Machine-learning estimates, not calculations

Crystal; Symmetry; Case; Functional; Remark; Result
c-Si; -; one P atom in place of a host Si atom as a nearest neighbour of a single Br atom replacing Si; surrogate HSE06; -; reaction energy gain for Br_Si(+1) + P_Si(+1) → Br_Si–P_Si(+2) 0.49 eV
4H-SiC; -; defect pair of an interstitial vanadium atom and titanium replacing silicon; ML-predicted DFT-HSE06; -; pairing energy (> 0 is attractive) for Ti_{Si}^× + vanadium_{i}^• -> (Ti_{Si}–vanadium_{i})^• 0.84 eV
monoclinic HfO2; P21/c; P on Hf's site next to interstitial vanadium (V, which isn't a vacancy); estimated HSE06; -; binding energy of the complex (energy cost of separating the pair) for (P(Hf)-vanadium(i))³⁻ formed from P(Hf)³⁻ + vanadium(i)⁰ 2.21 eV
HfSiO4; I41/amd; Ga_O-Ga_Si pair; ML-HSE06; shallow levels aren't counted; energy of the +4/+2 transition above the valence band top 2.08 eV
bulk 2H-MoS2; -; Ag_Mo-Si_S pair; surrogate HSE06; -; complex binding energy, Ag_Mo(-1) + Si_S(-1) → Ag_Mo–Si_S(-2) 1.02 eV
α-quartz SiO2; -; Ge-on-Si substitution as a nearest neighbour of Si on the O sublattice; surrogate HSE06; -; complex binding energy with E_F at mid-gap 1.4 eV
wurtzite GaN; P63mc; F_N-Ti_Ga pair; estimated HSE06; -; binding energy (positive if they attract) (F_N(+2) + Ti_Ga(+1) → F_N–Ti_Ga(+3)) -1.1 eV
bixbyite In2O3; -; Mn atom at an interstitial site paired with a Mn atom at an interstitial site; estimated HSE06; -; binding energy, neutral complex from neutral partners 0.63 eV
rock-salt MgO; -; nearest-neighbor pair of sulfur on the oxygen site and substitutional copper on the magnesium sublattice; estimated HSE06; shallow levels aren't counted; transition level below conduction band (+1/0) 5.19 eV
3C-GaP; -; complex of a C_i interstitial and a lithium atom at an interstitial site; surrogate HSE06; -; binding energy of the +2 complex 0.03 eV
bixbyite Y2O3; -; Li at a site normally held by Y as a nearest neighbour of P occupying one Y site; surrogate HSE06; -; charge-neutral pair binding energy 6.51 eV
zinc-blende AlAs; -; nearest-neighbour configuration of the Ta_Al substitutional defect and the F-on-As substitution; ML-estimated HSE06; shallow levels aren't counted; 0/-1 ionization level above the VBM 1.9 eV